Within ML-r²SCAN+rVV10, the (0 1 0) facet of B2GeSe3 (P-1, No. 2) (from the bulk band edges) is found to have an IP of 4.94 eV.
The (10-1) surface of LaCO (C2/m) (from the bulk band edges) was studied in ML-HSE, where its IP equals 6.21 eV.
amorphous Mg47Si32La16Y5 oxide was studied in an ML model of a learned potential, where its density equals 3.71 g/cm^3.
Li in an interstitial position (Li_i) in BiAgCa2S4 (Fmm2, No. 42) (in the growth that favours it most) was studied in ML-r²SCAN with HSE06 band edges (remark: further charges may be stable), where its E_form (EF at midgap) equals 0.91 eV.
A dilute Mg solute in Pd (Fm-3m) was studied in ML-r²SCAN, where its enthalpy of solution from the pure element equals -2.21 eV.
The (110) surface of Ag2PtF6 (P42/mnm) (from the bulk band edges) was studied in ML-HSE, where its IP equals 8.56 eV.
the GaAs–AlGaP (18.75% Al) heterointerface (substrate: GaAs(001)) was studied in ML-HSE06+SOC (remark: this method failed a lab check), where its valence-band offset (first layer minus the second layer) equals 0.40 eV.
Within an ML model of the study of adsorption in HSE06+D4 (starting from r²SCAN's structures), the (1 0 -3) facet of C16H14 (P21, No. 4) is found to have a HSE06+D4 adsorption energy of oxygen of 1.85 eV.
ScCuP2Se6 (2L) was studied in ML-r²SCAN+rVV10 (remark: this method failed a lab check), where its interlayer separation energy equals 0.265 J/m².
a-Ga2Ti2O7 in contact with 1L MoS2 was studied in ML-r²SCAN with hybrid band edges (remark: a learned potential made the glass; this method failed a lab check), where its CBO (insulator relative to the semiconductor) equals 0.94 eV.
The (103) surface of Pd2CuH2 (I4/mmm) was studied in ML-RPBE, where its RPBE ΔE_ads(*H) equals -0.08 eV.
Within ML-HSE06+D3, ScAuBaSe2S (Cmcm, No. 63) is found to have an estimated band-gap energy of 1.70 eV.
The (0 2 1) facet of Pt5RhV2 (Pbam, No. 55) was studied in ML-r²SCAN, where its work function Φ equals 4.98 eV.
Within ML-r²SCAN, a-ZrO2 covered by largely disordered AlMg, interfacial oxygen 2 nm⁻² (remark: a learned potential made the glass; this method failed a lab check) is found to have an effective work function (EWF) of 3.46 eV.
MoW2Te6 (R-3, No. 148) was studied in ML-r²SCAN, where its formation enthalpy equals -0.12 eV per atom.
Au(001) on top of Hf-terminated SrHfO3(010) was studied in ML-r²SCAN+rVV10 (remark: this method failed a lab check), where its work of separation (WoS) equals 1.08 J/m².
YGe(010) grown on Pt(111) was studied in ML-r²SCAN+rVV10 (remark: this method failed a lab check), where its work of interfacial separation equals 3.93 J/m².
Within ML-PBEsol+SOC, Cd7Cu8PPt7 (P1, No. 1) is found to have a bulk resistivity at room temperature of 14.8 micro-ohm cm.
Rh4MgSr2Sb3 (I4mm, No. 107) was studied in ML-r²SCAN, where its bulk modulus B0 equals 88 GPa.
Within ML-HSE, an O monovacancy (V_O) in AuY2CsO4 (P-3m1, No. 164) (remark: further charges may be stable) is found to have a (0/-) charge transition level above the VBM of 3.32 eV.
Within ML-r²SCAN+rVV10, HfAlScYOxNy glass (Hf:Al:Sc:Y = 65:18:10:7, O:N = 91:9) (remark: a learned potential made the glass) is found to have an E of 150 GPa.
Within ML-r²SCAN+rVV10 with HSE06 band edges, 1L WSi2N4 contacted by NbSe2 (remark: this method failed a lab check) is found to have an n-type SBH of 2.36 eV.
Within ML-r²SCAN, Al2Cd2O5 (Pmna, No. 53) is found to have a bulk modulus B0 of 140 GPa.
As on Te's site in Ga7Te10 (R32) was studied in an ML model of the study of a defect (r²SCAN+rVV10, against HSE06's band edges) (remark: further charges may be stable), where its defect formation energy at mid-gap under the most favorable growth conditions equals 0.36 eV.